Values estimated by a neural network for real and hypothetical materials

formula, functional, remark, result
interface of CdS0.375Se0.5625Te0.0625 with CdSe0.8125S0.1875 on a (110) CdTe substrate, ML-HSE06 + spin-orbit coupling, this method failed a lab check, valence band offset ΔEv (positive if lower in CdS0.1875Se0.8125) 0.05 eV
interface of In0.5Ga0.5As0.4375P0.5625 with GaP0.625As0.375 on a (001) GaAs substrate, ML-HSE06 + spin-orbit coupling, this method failed a lab check, valence band offset ΔEv (positive if lower in GaAs0.375P0.625) 0.02 eV
MgS0.3125Te0.6875/Zn0.5625Cd0.3125Mg0.125Se on InP(001), ML-HSE06 + spin-orbit coupling, this method failed a lab check, valence band offset ΔEv (positive if lower in Zn0.5625Cd0.3125Mg0.125Se) 0.44 eV
interface of Al0.1875Ga0.8125As0.8125P0.1875 with AlAs on a (001) InP substrate, ML-HSE06 + spin-orbit coupling, this method failed a lab check, valence band offset ΔEv (positive if lower in AlAs) 0.45 eV
interface of Si0.25Ge0.625Sn0.125 with Hg0.25Zn0.5Cd0.25S on a (001) In0.6875Al0.3125P substrate, ML-HSE06 + spin-orbit coupling, this method failed a lab check, valence band offset ΔEv (positive if lower in Hg0.25Zn0.5Cd0.25S) 1.59 eV
GaN/In0.1875Ga0.8125N on AlN(10−10), ML-HSE06 + spin-orbit coupling, this method failed a lab check, valence band offset ΔEv (positive if lower in In0.1875Ga0.8125N) -0.28 eV
interface of GaAs with AlSb0.1875As0.8125 on a (001) GaP substrate, ML-HSE06 + spin-orbit coupling, this method failed a lab check, valence band offset ΔEv (positive if lower in AlAs0.8125Sb0.1875) 0.19 eV
interface of In0.6875Al0.25Ga0.0625As0.5625P0.4375 with Al0.625Ga0.375As0.4375Sb0.5625 on a (110) GaAs0.125Sb0.875 substrate, ML-HSE06 + spin-orbit coupling, this method failed a lab check, valence band offset ΔEv (positive if lower in Al0.625Ga0.375As0.4375Sb0.5625) -0.38 eV
interface of Zn0.75Mg0.25O with Zn0.875Mg0.125O on a (10−10) GaN substrate, ML-HSE06 + spin-orbit coupling, this method failed a lab check, valence band offset ΔEv (positive if lower in Mg0.125Zn0.875O) -0.12 eV
interface of Ga0.5In0.5As with Zn0.125Cd0.875S0.625Se0.375 on a (001) InP substrate, ML-HSE06 + spin-orbit coupling, this method failed a lab check, valence band offset ΔEv (positive if lower in Zn0.125Cd0.875S0.625Se0.375) 1.09 eV
interface of AlP0.1875As0.8125 with Ga0.75Al0.25As on a (001) In0.125Ga0.875As substrate, ML-HSE06 + spin-orbit coupling, this method failed a lab check, valence band offset ΔEv (positive if lower in Al0.25Ga0.75As) -0.49 eV
interface of In0.4375Al0.1875Ga0.375As with Zn0.625Hg0.375Se on a (110) GaAs substrate, ML-HSE06 + spin-orbit coupling, this method failed a lab check, valence band offset ΔEv (positive if lower in Hg0.375Zn0.625Se) 0.50 eV
Al0.875Ga0.125As0.9375Sb0.0625/Al0.0625Ga0.9375As on InP(110), ML-HSE06 + spin-orbit coupling, this method failed a lab check, valence band offset ΔEv (positive if lower in Al0.0625Ga0.9375As) -0.36 eV
Al0.125Ga0.875As0.4375Sb0.5625/In0.5625Al0.4375As0.9375Sb0.0625 on Al0.9375Ga0.0625Sb(001), ML-HSE06 + spin-orbit coupling, this method failed a lab check, valence band offset ΔEv (positive if lower in In0.5625Al0.4375As0.9375Sb0.0625) 0.45 eV
interface of Zn0.4375Cd0.5625Se0.75Te0.25 with Cd0.5625Mg0.4375S0.6875Te0.3125 on a (001) InP substrate, ML-HSE06 + spin-orbit coupling, this method failed a lab check, valence band offset ΔEv (positive if lower in Cd0.5625Mg0.4375S0.6875Te0.3125) 0.24 eV
GaAs/In0.1875Al0.3125Ga0.5As0.875Sb0.125 on GaAs(001), ML-HSE06 + spin-orbit coupling, this method failed a lab check, valence band offset ΔEv (positive if lower in In0.1875Al0.3125Ga0.5As0.875Sb0.125) -0.14 eV